These calculated values have been blurred a little, so none is exact

* wurtzite aluminum nitride (P63mc), oxygen-hafnium pair (ON–HfAl): approximate HSE06 binding energy (E_F at midgap, positive means attraction) -0.33 eV
* m-hafnium dioxide, magnesium-calcium pair (MgHf–CaHf): approximate HSE06 (remark: the host may rearrange around Ca_Hf–Mg_Hf(0); the host may rearrange around Ca_Hf(0)) binding energy (neutral pair from neutral constituents, positive means attraction) 1.14 eV